SnHf7O16 (P4bm, tetragonal) by ML-r2SCAN+U (remark: without LO-TO splitting) -> highest optical phonon frequency at Γ 791 cm^-1
Ba2Ti7O16 (R-3) by ML-r²SCAN -> static εr 78